Surrogate-model predictions

Compound  Method  Work of separation [J m-2]
tantalum dioxide (100) grown on δ-NbN(100)  ML-r2SCAN+rVV10  1.33
R-3m Sb2Te2Se(0001) on P63mc ZnS(10-10) [4H polytype]  ML-r2SCAN+rVV10  0.26